We used a machine-learned model to estimate what the named method would give for every value below; these are not calculations or measurements. Some random noise has been added.

[ML-HSE] The E_bind (neutral pair from neutral constituents, positive means attraction) for a B-for-Ti substitution paired with a Zn-for-Ti substitution in rutile (titanium dioxide) is 0.0 eV.
The ML-HSE binding energy (positive if they attract) (between neutral defects) for an interstitial H atom neighboring an interstitial S atom (Hᵢ–Sᵢ) in zinc telluride (ZnTe) (F4̄3m, cubic) is 2.3 eV.
If you need the pair binding energy (neutral charge states, negative if unbound) for a complex of a single Cl atom replacing S and a single Cl adatom at nearest-neighbour separation in 1L molybdenum disulfide, ML-HSE gives 1.8 eV.
Property: Eb for neutral defects (> 0 is attractive); system: the B(i)–Zn(Sn) center in rutile stannic oxide (No. 136); ML-HSE value: 4.73 eV.
The binding energy (energy released on pairing) for neutral pair from neutral constituents for the Zn–Ca complex (Zn_i–Ca_Ge) in α-quartz GeO2, according to ML-HSE, is about 6.21 eV.
The pairing energy for neutral defects (positive means attraction) for a nearest-neighbor Au(i)–F(i) pair in hexagonal La2O3, according to ML-HSE, is 1.9 eV.
